These calculated values have been blurred a little, so none is exact

## sinoite (Si2N2O), B at a Si site paired with a missing N atom
approximate HSE06 results
remark: B_Si–v_N can rearrange into a lower defect; v_N(0) can rearrange into a lower defect; v_N can rearrange into a lower defect
binding energy (positive if they attract) (between neutral defects): 5.01 eV

## HfZrO4 in Pc, F_O-F_O pair, an ordered alloy
approximate HSE06 results
binding energy (positive if they attract) (F_O(+1) + F_O(+1) → F_O–F_O(+2)): -0.49 eV

## wurtzite ZnO, Sn on Zn's site next to a vacancy of Zn
approximate HSE06 results
binding energy (positive if they attract) (Sn_Zn(+2) + v_Zn(-2) → Sn_Zn–v_Zn(0)): 2.05 eV

## monoclinic ZrO2 in P21/c, nearest-neighbour pair of a single O vacancy and one C atom in place of a host O atom
approximate HSE06 results
defect-pair binding energy for C_O(-2) + v_O(+2) → C_O–v_O(0): 1.99 eV

## alpha-quartz SiO2 in P3221, first-neighbour pair formed by C occupying one Si site and the C-on-O substitution
approximate HSE06 results
neutral binding energy: 2.75 eV

## h-BN in P63/mmc, B occupying one N site directly beside substitutional C on the N site
approximate HSE06 results
remark: B_N(+1) may not be converged
fixed-charge binding energy (q = +1): 0.99 eV

## C in Fd-3m, silicon at a carbon site next to a V_C vacancy
approximate HSE06 results
stabilization energy of the pair in Si_C(0) + v_C(-1) → Si_C–v_C(-1): 5.75 eV

## bulk 2H-MoS2, empty Mo lattice site adjacent to a single Mo vacancy
approximate HSE06 results
remark: v_Mo–v_Mo can rearrange into a lower defect
binding energy in the neutral charge state: 2.71 eV

## zinc-blende InP, vacancy left by a missing In atom as a nearest neighbour of one Zn atom in place of a host In atom
approximate HSE06 results
remark: Zn_In–v_In(0) can rearrange into a lower defect; the host may rearrange around Zn_In–v_In(0); Zn_In–v_In can rearrange into a lower defect; v_In(0) can rearrange into a lower defect; the host may rearrange around v_In(0); v_In can rearrange into a lower defect
binding energy in the neutral charge state: 1.6 eV

## 2H-AlN, Hf_Al substitutional defect in the first coordination shell of Sc occupying one Al site
approximate HSE06 results
neutral binding energy: 0.18 eV

## zinc-blende GaP, complex of Mg substituting for Ga and a vacancy on the P site
approximate HSE06 results
remark: v_P can rearrange into a lower defect
binding energy of the -3 complex: 0.44 eV

## hexagonal La2O3 in P-3m1, nearest-neighbor pair of substitutional nitrogen on the oxygen sublattice and a N_O substitution
approximate HSE06 results
remark: a level of N_O–N_O may be missing
energy lowering upon pairing, N_O(-1) + N_O(-1) → N_O–N_O(-2): 0.08 eV